Rough figures, taken from calculations and perturbed at random

monoclinic HfO<sub>2</sub>, S-C pair (S<sub>O</sub>–C<sub>O</sub>) / approximate HSE06 (remark: C_O–S_O(+4) may not be converged; a level of C_O–S_O may be missing) / trap level E<sub>t</sub> − E<sub>v</sub> (4+/2+): 2.28 eV